Rough figures, taken from calculations and perturbed at random.

The value we adopt for the approximate r2SCAN site energy for P-site substitution in the third atomic plane of In0.5Ga0.5P (referenced to the main interfacial site) of Sb_P at the In0.5Al0.5P/In0.5Ga0.5P(001) interface (1.55×10¹⁴ per cm²) is 0.0 eV.
The table lists the approximate HSE06 interstitial site energy at the interface, referenced to the main interface site for interstitial O at the Ge/Si(111) interface (1.95×10¹⁴ per cm²) as 0.00 eV.
Modelling substitutional Al on Ge or Si sites at the Si0.5Ge0.5/Si(111) interface (1.95×10¹⁴ per cm²) (remark: the alloy is an ordered stand-in) with approximate r2SCAN, one finds that the substitutional impurity energy in the bulk of the silicon, referenced to the principal interfacial site is about 0.3 eV.
With the approximate r2SCAN functional, the site energy for Ga-site substitution in the third atomic plane of GaN (referenced to the main interfacial site) for the Sc-for-Al or Sc-for-Ga substitution at the heterointerface of AlN on (0001)-oriented GaN (2.85×10¹⁴ per cm²) works out to 0.08 eV.
Turning to substitutional Al on Ge or Si sites at the Si0.75Ge0.25/Si(110) interface (1.19×10¹⁴ per cm²) (remark: the alloy is an ordered stand-in), the approximate HSE06 energy for Si-site substitution in the Si0.75Ge0.25 interior with respect to the main interfacial site amounts to about -0.04 eV.
We report the approximate r2SCAN site energy for Ga-site substitution in the third atomic plane of GaN (referenced to the main interfacial site) for the Fe-for-Al or Fe-for-Ga substitution at the heterointerface of AlN on (0001)-oriented GaN (2.85×10¹⁴ per cm²) as 0.1 eV.
For N in place of Ge at the interface of GaAs on Ge(110) (1.46×10¹⁴ per cm²), approximate HSE06 gives the substitutional impurity energy in the bulk of the germanium, referenced to the principal interfacial site as 0.28 eV.
The approximate r2SCAN result for the substitutional impurity energy in the second atomic plane of silicon, referenced to the principal interface site of Zn in place of Ge or Si at the interface of Ge on Si(001) (1.69×10¹⁴ per cm²) is 0.7 eV.
As for substitutional Pb on Ge or Si sites at the Si0.75Ge0.25/Si(110) interface (1.19×10¹⁴ per cm²) (remark: the alloy is an ordered stand-in), the substitutional impurity energy in the second atomic plane of silicon, referenced to the principal interface site with approximate HSE06 comes out at 0.0 eV.
With the approximate r2SCAN functional, the E_rel of an interstitial in the GaAs interior vs. the main interface site for the copper interstitial at the interface between Al0.5Ga0.5As and the GaAs(001) substrate (1.56×10¹⁴ per cm²) works out to about 0.2 eV.
The entry for S in place of As at the interface of In0.5Al0.5As on In0.5Ga0.5As(001) (1.44×10¹⁴ per cm²) records the approximate HSE06 energy for As-site substitution in the In0.5Al0.5As interior with respect to the main interfacial site as about 0.04 eV.
If you need the interstitial energy in the germanium interior with respect to the main interface site for the Cu interstitial at the interface between GaAs and the Ge(110) substrate (1.46×10¹⁴ per cm²) (remark: another sort of site lies lower), approximate HSE06 gives -0.03 eV.
Within the approximate HSE06 approximation, the substitutional impurity energy in the bulk of the silicon, referenced to the principal interfacial site for GaP on Si(001) with Sb incorporated on Si sites at the interface (1.69×10¹⁴ per cm²) takes the value -0.09 eV.
The approximate r2SCAN result for the energy for As-site substitution in the In0.5Ga0.5As interior with respect to the main interfacial site of C_As at the In0.5Al0.5As/In0.5Ga0.5As(001) interface (1.44×10¹⁴ per cm²) is 0.2 eV.
